Machine-learning estimates, not calculations

crystal	theory	work of separation W_sep [J/m2]
B2 ErMg(110)/cubic MgPd(110) stack	ML-estimated r2SCAN+rVV10	2.4
Cmcm LaRh(010) on P42/mnm V8N(110)	ML-estimated r2SCAN+rVV10	2.69